# Properties predicted by machine learning for possibly hypothetical materials (not calculations)

Q: What does ML-r²SCAN+rVV10 give for amorphous Hf69Y31 oxide (remark: a learned potential made the glass)?
A: The per-atom formation energy is -3.8 eV per atom.

Q: What does ML-r²SCAN+rVV10 give for a neutral vacancy on the selenium sublattice in Cs2NiSe16 (space group P-4b2, no. 117) (Se-rich limit)?
A: The defect formation energy is 0.6 eV.

Task: estimate the ML-DFT-r2SCAN result for a dilute Hf impurity in tin (Sn) (space group I41/amd, no. 141).
Answer: ΔH_sol (elemental solute reference) 0.7 eV

Q: What does ML-r²SCAN+rVV10 give for a dilute Sn solute in As (space group R-3m)?
A: The ΔH_sol (elemental solute reference) is 0.3 eV.

Q: What does ML-r²SCAN+rVV10 with HSE06 band edges give for tetragonal Ga2AsP(100) [zincblende (110)] covered by fcc Rh(100) (remark: this method failed a lab check)?
A: The φBn is 1.0 eV.

Q: What does an ML model of a learned potential give for amorphous Ge0.45Te0.32Se0.14Si0.09?
A: The mass per unit volume is 4.8 g/cm3.

Task: estimate the ML-r²SCAN with HSE06's shift result for amorphous B52Co28Al12Si8 oxynitride with 38% N (remark: a learned potential made the glass; this method failed a lab check).
Answer: estimated Tauc optical gap 4.0 eV

Task: estimate the ML-DFT-r2SCAN result for Mg3Ir2CuSc2Al (space group Amm2, no. 38).
Answer: G-modulus 38 GPa